Surrogate-model predictions for real and hypothetical materials.

When Mo3O7F2 (Ama2, orthorhombic) is calculated with ML-r²SCAN, the formation energy per atom is -2.28 eV/atom.
When the Pt3Sn/SiGe (110) interface is calculated with ML-r²SCAN, the interface energy per unit area is -0.92 J m-2.
When the VP/c-BN (110) interface is calculated with ML-r²SCAN with HSE06 band edges (remark: this method failed a lab check), the n-type barrier height is 3.12 eV.
When Tl2Mg2O5 (Cm, monoclinic) is calculated with ML-r²SCAN, the formation energy per atom is -1.68 eV/atom.
We ran ML-r²SCAN+rVV10 with HSE06 band edges on V_S in AgInTeS (Cc, monoclinic) (in the growth that favours it most) (remark: further charges may be stable) and found that its defect formation enthalpy with the Fermi energy at midgap is 1.29 eV.
We ran ML-r²SCAN on Mg2GeSiP4 (I-4, tetragonal) and found that its κ_L (avg., isotopically pure, 300 K, r2SCAN-BTE) is 23.6 W/(m·K).
When amorphous As17Ga27Se56 is calculated with ML-r²SCAN+rVV10 (remark: a learned potential made the glass), the formation energy E_f is -0.40 eV/atom.
When C2/m Ni3Sn4(100) on P42/mnm Bi2MgO6(100) is calculated with ML-r²SCAN+rVV10 (remark: this method failed a lab check), the interface separation energy is 3.35 J m-2.
When the Ta3Sn/O-terminated diamond (100) interface is calculated with ML-r²SCAN with HSE06 band edges (remark: this method failed a lab check), the n-type barrier height is 3.05 eV.
We ran ML-r²SCAN on ZnSe3Cl9 (P2_1, monoclinic) and found that its ε(0) is 6.48.
When Na5In2PS4F8 (I4/mmm, tetragonal) is calculated with ML-r²SCAN, the high-frequency dielectric constant ε_∞ is 3.01.
We ran ML-r²SCAN on Ir3Mo in contact with HfO2 (remark: a learned potential made the glass) and found that its unrelaxed work of adhesion is 2.35 J m-2.
When Sr5B3As2P3 (P-1, triclinic) is calculated with ML-r²SCAN+rVV10, the m_h is 1.24 m_0.
We ran ML-r²SCAN on the MgTi4GaN2(11-21) surface (P-6m2, hexagonal) and found that its surface energy σ is 1.82 J m-2.
When Mg2Sn2SbP3 (P222_1, orthorhombic) is calculated with ML-r²SCAN, the clamped-ion permittivity ε_∞ computed with the r2SCAN functional is 9.5.
We ran ML-HSE06 + spin-orbit coupling on an AlN/In0.25Al0.75N heterostructure, pseudomorphic on In0.25Ga0.75N(10−10) (remark: this method failed a lab check) and found that its conduction-band edge of In0.25Al0.75N above that of AlN is -0.98 eV.